rhombohedral La3Ni7Hf2 (space group R-3m, no. 166) / ML-r2SCAN meta-GGA / absorption cross section per particle volume (C_abs/V) for a small sphere immersed in water, 700 to 1350 nm: 4.3 μm²/μm³
monoclinic La6GeC2Se3 (space group C2/m, no. 12) / ML-r2SCAN meta-GGA / α_s (opaque sample): 67 %
orthorhombic Sr2CuAs (space group Amm2, no. 38) / ML-r2SCAN meta-GGA / ρ: 4.6 g/cm3
hexagonal SrZn6Cr4 (space group P-6m2, no. 187) / ML-r2SCAN meta-GGA / real part of the dielectric constant at a wavelength of 633 nm: -3
triclinic Zn2CrN3 (space group P-1, no. 2) / ML-r2SCAN meta-GGA / energy of the lowest non-ferromagnetic order relative to the ferromagnetic state: 2 meV per magnetic atom
orthorhombic Te2SeSb2 (space group Cmc21, no. 36) / ML-r2SCAN+SOC / VB spin splitting: 86.6 meV
tetragonal La2FeAg (space group P4/nmm, no. 129) / ML-r2SCAN meta-GGA / magnitude of the spin polarization at the Fermi level: 1 %
R-3m RbHoSe2(0001) on Pnnm OsAs2(010) / ML-r2SCAN+rVV10 with HSE06 band edges (remark: 4f levels left out) / barrier height for electrons going from OsAs2 to RbHoSe2: 2.3 eV
orthorhombic Be2GaGeSiN5 (space group C222, no. 21), temperature: 300 K / ML-r2SCAN meta-GGA / median τ of heat-carrying phonons: 50 ps
hexagonal Ca2Zn2CoCu3 (space group P63/mmc, no. 194) / ML-r2SCAN meta-GGA / elastic stiffness C44: 28 GPa
monoclinic TaW6Mo3 (space group P21/m, no. 11) / ML-r2SCAN meta-GGA / DOS(E_F): 0.41 per eV per atom
tetragonal MgZnBO3F (space group P41, no. 76) / ML-r2SCAN meta-GGA / VB1–VB2 splitting: 0.00 eV
tetragonal ScTiP (space group P4/nmm, no. 129) / ML-r2SCAN meta-GGA / rms electron group velocity at E_F: 3.2 ×10⁵ m/s
Li2MgGeTe4 (space group Pmn21) / ML-r2SCAN meta-GGA / elastic modulus (E): 28 GPa
monoclinic Cs4Y9Bi3Se20 (space group P21/c, no. 14) / ML-r2SCAN+SOC / r2SCAN E_g w/ SOC: 1.6 eV
orthorhombic YZn2Co2Ge (space group P212121, no. 19) / ML-r2SCAN meta-GGA (remark: probably metallic, and in good metals electrons carry most of the heat) / glass limit of κ_lat: 1.0 W/(m K)